Machine-learning estimates, not calculations

| compound | symmetry | case | functional | remark | result |
|---|---|---|---|---|---|
| cubic Y2O3 | Ia-3 | complex of substitutional As on the Y sublattice and C on the Y site | estimated HSE06 | - | binding energy (attraction positive) for As_Y(0) + C_Y(-1) → As_Y–C_Y(-1) 1.98 eV |
| rhombohedral LaAlO3 | - | C interstitial adjacent to the Mg_Al substitutional defect | ML-HSE06 | - | binding energy associated with Mg_Al(-1) + C_i(-1) → Mg_Al–C_i(-2) 0.12 eV |
| silicon | - | complex of substitutional barium on the silicon sublattice and platinum on the silicon site | surrogate HSE06 | - | binding energy (positive if they attract) (between neutral defects) 1.78 eV |
| zircon-type HfSiO4 | - | K on Si's site next to Mn on Hf's site | ML-predicted HSE06 | shallow levels aren't counted | -1/-2 ionization level above the VBM 2.61 eV |
| zinc-blende GaSb | - | Br on Sb's site next to Lu on Ga's site | ML-HSE06 | - | binding energy (Fermi level at the valence band's top) 0.41 eV |
| wurtzite GaN | P63mc | Al on Ga's site next to interstitial O | ML-predicted HSE06 | - | binding energy (attraction positive) for Al_Ga(0) + O_i(0) → Al_Ga–O_i(0) 0.31 eV |
| SiO2 | P3221 | diffusing Cu interstitials, q = -1, α-quartz | ML-predicted r2SCAN | - | migration enthalpy 0.23 eV |
| zinc-blende CdTe | F-43m | nearest-neighbour pair of a vacancy left by a missing Cd atom and a single Mo atom replacing Cd | estimated HSE06 | - | fixed-charge binding energy for Mo_Cd(0) + v_Cd(-2) → Mo_Cd–v_Cd(-2) 0.05 eV |
| zinc-blende GaAs | - | In_Ga-Sn_Ga complex | ML-estimated HSE06 | - | fixed-charge binding energy (q = +1) -0.02 eV |
| GaP | - | Y_Ga–V_Ga complex, q = -3, zinc-blende | surrogate r2SCAN | - | migration barrier 2.31 eV |
| sinoite (Si2N2O) | - | complex of the Ga_Si substitutional defect and the Re_Si substitutional defect at nearest-neighbour separation | ML-HSE06 | - | binding energy (positive if they attract) (Ga_Si(-1) + Re_Si(+1) → Ga_Si–Re_Si(0)) 0.88 eV |
| tetragonal ZrO2 | - | interstitial Mo atom, q = +6 | ML-estimated HSE06 | - | rate-limiting migration barrier 3.06 eV |
| HfO2 | Pca21 | Ca_Hf substitution paired with substitutional Y on the Hf sublattice | surrogate HSE06 | shallow levels aren't counted | +1/0 thermodynamic level (from VBM) 0.6 eV |
| w-AlN | - | interstitial sodium beside substitutional tantalum on the aluminum sublattice | ML-predicted HSE06 | shallow levels aren't counted | +3/+2 thermodynamic level (from VBM) 2.9 eV |
| hexagonal La2O3 | - | substitutional Cl on the O site and interstitial Cl side by side | estimated HSE06 | - | energy lowering upon pairing, Cl_O(+1) + Cl_i(-1) → Cl_O–Cl_i(0) 0.61 eV |
| cubic Sc2O3 | Ia-3 | Cl_O substitution paired with interstitial chromium | surrogate HSE06 | - | fixed-charge binding energy (q = -1) 0.83 eV |
| β-Si3N4 | - | complex of Al at a site normally held by Si and Ga occupying one N site at nearest-neighbour separation | ML-estimated HSE06 | - | binding energy in the neutral charge state 2.04 eV |
| bulk 2H-MoS2 | - | tin on the molybdenum site beside substitutional carbon on the sulfur sublattice | surrogate HSE06 | - | Fermi-level-dependent binding energy at mid-gap 0.47 eV |
| β-Ga2O3 | C2/m | C-on-Ga substitution directly beside the Fe_i defect | ML-predicted HSE06 | shallow levels aren't counted | +3/+2 thermodynamic level (from VBM) 1.96 eV |
| periclase (MgO) | - | Na occupying one Mg site directly beside a single Fe interstitial | ML-HSE06 | - | binding energy for E_F pinned at the valence band's top 1.31 eV |
| 4H-SiC | - | Si substituting for C next to Sr on the Si site | ML-estimated HSE06 | - | binding energy with the Fermi level at mid-gap 0.73 eV |
| bixbyite In2O3 | - | Nb on In's site next to interstitial H | ML-HSE06 | shallow levels aren't counted | transition level above valence band (+3/+1) 2.57 eV |
| TiO2 | P42/mnm | interstitial Mn atoms [+1], rutile | ML-HSE06 | - | migration energy 1.06 eV |
| cuprite (Cu2O) | - | As occupying one Cu site as a nearest neighbour of Sb substituting for Cu | ML-estimated HSE06 | - | binding energy (positive if they attract) (Fermi level at the valence band's top) -1.24 eV |
| c-BN | - | extra Ni atom between lattice sites paired with a single F interstitial at nearest-neighbour distance | estimated HSE06 | shallow levels aren't counted | 0/-1 level relative to the VBM 4.06 eV |
| HfZrO4 | Pc | aluminum in place of one hafnium atom next to tantalum at a zirconium site, an ordered alloy | ML-estimated HSE06 | - | binding energy (positive if they attract) (Al_Hf(+1) + Ta_Zr(+1) → Al_Hf–Ta_Zr(+2)) 0.08 eV |
| α-SnO | P4/nmm | Cl_i-Cr_i pair | ML-estimated HSE06 | shallow levels aren't counted | transition level below conduction band (+2/+1) 0.43 eV |
| θ-Al2O3 | - | Ti_Al substitutional defect paired with P substituting for Al at nearest-neighbour distance | ML-estimated HSE06 | shallow levels aren't counted | energy of the +2/0 transition above the valence band top 4.21 eV |
| bulk 2H-WS2 | - | Sc_W-H_i complex | surrogate HSE06 | shallow levels aren't counted | ε(0/-1) above the valence band maximum 0.17 eV |
| B4 ZnO | - | Y_Zn substitution next to the zinc vacancy | estimated HSE06 | shallow levels aren't counted | 0/-1 level relative to the VBM 0.74 eV |
| germanium | - | S_Ge-O_i pair | ML-predicted HSE06 | - | binding energy (positive if they attract) (between neutral defects) 0.62 eV |
| zinc-blende ZnS | - | Ti_Zn-Mn_i pair | surrogate HSE06 | - | binding energy when E_F lies at mid-gap 0.29 eV |